Surrogate-model predictions

According to estimated HSE06, In on Ca's site next to Ti on Ca's site in CaF2 [Fm-3m] has a binding energy (positive if they attract) (In_Ca(-1) + Ti_Ca(-1) → In_Ca–Ti_Ca(-2)) of 0.22 eV.
At the ML-HSE06 level, the gallium-hydrogen pair (Ga_Mo–H_i) in 2H-MoS2 (remark: shallow levels aren't counted) shows a transition level above valence band (-1/-2) of 0.87 eV.
At the ML-HSE06 level, the niobium-tin pair (Nb_Sn–Sn_i) in rutile O2Sn shows a binding energy (positive if they attract) (Nb_Sn(+1) + Sn_i(+2) + e⁻ → Nb_Sn–Sn_i(+2)) of 0.14 eV.
According to ML-predicted HSE06, interstitial Be next to interstitial Li in α-quartz SiO2 [P3221] has a binding energy (positive if they attract) (Be_i(0) + Li_i(+1) → Be_i–Li_i(+1)) of 0.66 eV.
At the estimated HSE06 level, the sulfur-sulfur pair (S_Sb–S_Sb) in zinc-blende GaSb shows a binding energy (positive if they attract) (S_Sb(+1) + S_Sb(+1) → S_Sb–S_Sb(+2)) of -0.05 eV.
According to estimated HSE06, the zinc-chlorine pair (Zn_Al–Cl_i) in theta-Al2O3 [No. 12] has a binding energy (positive if they attract) (Zn_Al(+1) + Cl_i(+1) → Zn_Al–Cl_i(+2)) of 0.6 eV.
At the estimated HSE06 level, the cadmium-fluorine pair (Cd_Mg–F_O) in B1 MgO (remark: shallow levels aren't counted) shows a transition level above valence band (+2/+1) of 0.42 eV.
According to ML-HSE06, the germanium-selenium pair (Ge_Si–Se_C) in 4H-CSi has a binding energy (positive if they attract) (Ge_Si(0) + Se_C(0) → Ge_Si–Se_C(0)) of -0.03 eV.
According to estimated HSE06, the calcium-iron pair (Ca_In–Fe_i) in GaInO4Zn [No. 10] (long-range-ordered alloy) has a binding energy (positive if they attract) (Ca_In(-1) + Fe_i(+3) → Ca_In–Fe_i(+2)) of 1.62 eV.
At the ML-estimated HSE06 level, Fe on Al's site next to Fe on Al's site in wurtzite AlN [P63mc] (remark: shallow levels aren't counted) shows a transition level above valence band (-1/-2) of 3.99 eV.
At the surrogate HSE06 level, the scandium-silicon pair (Sc_Be–Si_O) in wurtzite BeO [No. 186] shows a binding energy (positive if they attract) (Sc_Be(-1) + Si_O(-2) → Sc_Be–Si_O(-3)) of 0.9 eV.
According to ML-HSE06, the palladium-chlorine pair (Pd_Si–Cl_i) in c-Si (remark: shallow levels aren't counted) has a transition level above valence band (+1/0) of 0.58 eV.